Calculated results with some random noise added

When a complex of silicon replacing an aluminum atom and the aluminum vacancy in θ-Al2O3 is calculated with approximate HSE06 (remark: the host may rearrange around Si_Al–v_Al(+2); the host may rearrange around Si_Al–v_Al(+1)), the ε(+2/+1) − E_V is 0 eV.
We ran approximate HSE06 on Mg at a Zr site beside Al substituting for Zr in monoclinic ZrO2 (remark: the host may rearrange around Al_Zr–Mg_Zr(+2); the host may rearrange around Al_Zr–Mg_Zr(+1)) and found that its position of the +2/+1 level above the VBM is 0.41 eV.
When substitutional Y on the Al sublattice beside substitutional Ti on the Al sublattice in wurtzite AlN is calculated with approximate HSE06, the location of ε(+1/0) above the valence band edge is 3.3 eV.
When a single Be atom replacing B and Mg occupying one B site on neighbouring sites in bulk hexagonal BN is calculated with approximate HSE06 (remark: the host may rearrange around Be_B–Mg_B(+1); Be_B–Mg_B(0) has rearranged away from the named sites), the energy of the +1/0 transition above the valence band top is 0.47 eV.
We ran approximate HSE06 on Hf on the In site beside C substituting for O in bixbyite In2O3 (remark: C_O–Hf_In(+7) may not be converged; the host may rearrange around C_O–Hf_In(+5); C_O–Hf_In(+5) may not be converged) and found that its ε(+7/+5) − E_V is 1.23 eV.
When As substituting for Si next to Cl replacing a C atom in 4H-SiC is calculated with approximate HSE06, the +3/+2 ionization level above the VBM is 0.88 eV.
When Mg on Ga's site next to a vacancy of P in zinc-blende GaP is calculated with approximate HSE06, the transition level for 0/-1 relative to the VBM is 1.64 eV.
We ran approximate HSE06 on a complex of Hf on the Si sublattice and Si occupying one N site at nearest-neighbour separation in beta-Si3N4 and found that its transition level above valence band (+1/0) is 3.35 eV.